Estimates, from a fitted model

For each compound: ML-estimated E_g [electron volts]; ML-estimated thermal conductivity k [W/(m K)]
potassium rhodium oxide KRhO₂, 1.8 7.6
Ag₂Pt(IO₃)₆, 2.4 0.95
SeSb₀.₈₈IBi₀.₁₂, 1.5 0.67
Bi₆TeO₁₂, 2.7 1.31
Li₁.₉Se₀.₁C₂, 4.0 5.1
Cu₂ZnSn₀.₈Si₀.₂S₄, 1.7 3.01
copper indium gallium sulfide CuIn₀.₉Ga₀.₁S₂, 1.5 4.18
rubidium niobium selenide Rb₃Nb₂Se₁₁, 1.6 0.75
nickel silver oxide NiAgO₃, 0.58 5.4
K₂CuCl₂F₂, 2.5 1.51
potassium barium tungsten selenide K₂Ba₃W₃Se₁₀ (Pnma), 1.3 0.85
iron scandium oxide Fe₀.₄Sc₁.₆O₃ (R-3c), 2.9 7.0
calcium dysprosium potassium selenide CaDyKSe₃, 3.1 2.12
NdH₂NO₅, 4.6 1.38
potassium aluminum sulfide K₇Al₃S₈, 3.9 1.21
CsSnIF2 (Pm-3m), 2.9 0.69
Be0.3Cd2.7As2, 0.38 1.56
Li1.92Na0.08PNO2, 6.8 2.95
Cs₅Sn(PSe₃)₄, 2.1 0.479
Ba₂Co₄Fe₃P₇Rb₃, 0.31 4.63
manganese silver oxide MnAg₂O₂, 1.4 6.3
Cs2SnI5.1Br0.9, 1.3 0.367
FeSb1.25Bi0.75Te (Im-3), 0.12 1.45
Tm₂CrI₂O₁₁, 2.6 1.22